Surrogate-model predictions

| compound | functional | remark | result |
|---|---|---|---|
| tetragonal AgAlSe2(110)/ilmenite-type CaSnO3(10-14) junction | estimated r²SCAN+rVV10 | - | work of interfacial separation 1.19 J m-2 |
| orthorhombic Cu3Sn(100)/tetragonal Ba2ZnN2(110) junction | estimated r²SCAN+rVV10 | this method failed a lab check: work of separation | work of interfacial separation 1.04 J m-2 |
| orthorhombic Cu2GeTe3(010)/tetragonal AgGaSe2(101) junction | estimated r²SCAN+rVV10 | this method failed a lab check: work of separation | work of interfacial separation 0.36 J m-2 |
| B27-TiB(001)/hexagonal AlN(0001)A junction | estimated r²SCAN+rVV10 | this method failed a lab check: work of separation | work of interfacial separation 3.32 J m-2 |
| orthorhombic Pd3Te2(110)/orthorhombic OsP2(010) junction | estimated r²SCAN+rVV10 | this method failed a lab check: work of separation | work of interfacial separation 2.1 J m-2 |
| α-Pa(101)/NaTl-type LiGa(100) junction | estimated r²SCAN+rVV10 | - | work of interfacial separation 2.73 J m-2 |
| cubic ZrN(100)/scheelite-type CaZnF4(001) junction | estimated r²SCAN+rVV10 | this method failed a lab check: work of separation | work of interfacial separation 1.43 J m-2 |
| X2 oxyorthosilicate-type Y2SiO5(001) covered by Au(111) | estimated r²SCAN+rVV10 | this method failed a lab check: a work of adhesion's change between two substrates | work of separation (WoS) 0.78 J m-2 |
| P4/mmm MnIr(112) on Pbcm PbO(100) | estimated r²SCAN+rVV10 | this method failed a lab check: work of separation | work of interfacial separation 0.98 J m-2 |
| hexagonal HfB2(10-11)/cubic CuI(110) junction | estimated r²SCAN+rVV10 | this method failed a lab check: work of separation | work of interfacial separation 1.35 J m-2 |
| Fd-3m ZrMo2(111) on Fm-3m Ir(100) | estimated r²SCAN+rVV10 | - | work of interfacial separation 6.57 J m-2 |
| orthorhombic PdSi(011)/cubic CaO(100) junction | estimated r²SCAN+rVV10 | this method failed a lab check: work of separation | work of interfacial separation 1.42 J m-2 |
| cubic ScPd3(110)/CsCl-type SmRh(110) junction | estimated r²SCAN+rVV10 | - | work of interfacial separation 3.15 J m-2 |
| monoclinic Nb2Se3(10-1)/tetragonal NbAs(001) junction | estimated r²SCAN+rVV10 | - | work of interfacial separation 2.57 J m-2 |
| rhombohedral Ni3S2(10-11)/WC-type MoP(0001) junction | estimated r²SCAN+rVV10 | - | work of interfacial separation 3.54 J m-2 |
| kesterite Cu2ZnGeTe4(001)/orthorhombic SrZrO3(101) junction | estimated r²SCAN+rVV10 | - | work of interfacial separation 1.19 J m-2 |
| orthorhombic NiSi(011)/orthorhombic TiGe2(111) junction | estimated r²SCAN+rVV10 | - | work of interfacial separation 2.42 J m-2 |
| Fm-3m Cu(111) on F-43m AlSb(111)A | estimated r²SCAN+rVV10 | this method failed a lab check: work of separation | work of interfacial separation 1.8 J m-2 |
| tetragonal ZrH2(101)/hexagonal Hf(0001) junction | estimated r²SCAN+rVV10 | - | work of interfacial separation 2.88 J m-2 |
| triclinic HfZrO4(101) [baddeleyite (-101)]/orthorhombic Ba2ZnAs2(010) junction | estimated r²SCAN+rVV10 | - | work of interfacial separation 0.78 J m-2 |
| hexagonal YGa2(10-11)/tetragonal BAsO4(100) junction | estimated r²SCAN+rVV10 | this method failed a lab check: work of separation | work of interfacial separation 1.32 J m-2 |
| rock salt-type TiN(110) covered by Pd(001) | estimated r²SCAN+rVV10 | this method has passed no lab check, and failed one on pairs that react | work of separation (WoS) 3.48 J m-2 |
| tetragonal AlInAs2(001) [zincblende (100)]/tetragonal HfO2(001) junction | estimated r²SCAN+rVV10 | - | work of interfacial separation 0.56 J m-2 |
| pyrite-type CuS2(100)/cubic SrCl2(111) junction | estimated r²SCAN+rVV10 | this method failed a lab check: work of separation | work of interfacial separation 0.32 J m-2 |
| orthorhombic InI(001)/cubic RbCaF3(100) junction | estimated r²SCAN+rVV10 | - | work of interfacial separation 0.35 J m-2 |
| P6/mmm TaB2(10-11) on P63/mmc NbSe2(0001) | estimated r²SCAN+rVV10 | - | work of interfacial separation 0.96 J m-2 |
| cubic ZrC(100)/monoclinic Zn3Mo2O9(001) junction | estimated r²SCAN+rVV10 | this method failed a lab check: work of separation | work of interfacial separation 1.68 J m-2 |
| trigonal Zr5Te6(10-11)/cubic SrF2(110) junction | estimated r²SCAN+rVV10 | this method failed a lab check: work of separation | work of interfacial separation 0.55 J m-2 |
| rhombohedral RbErO2(10-14)/β-Ba2TiO4(10-1) junction | estimated r²SCAN+rVV10 | - | work of interfacial separation 0.95 J m-2 |
| cubic La(111)/cubic C(110) junction | estimated r²SCAN+rVV10 | this method failed a lab check: work of separation | work of interfacial separation 3.89 J m-2 |
| Pm-3m Pd3Sn(110) on P-6m2 TaN(11-20) | estimated r²SCAN+rVV10 | - | work of interfacial separation 3.68 J m-2 |
| cubic LaPd3(111)/hexagonal NbN(10-10) junction | estimated r²SCAN+rVV10 | - | work of interfacial separation 1.94 J m-2 |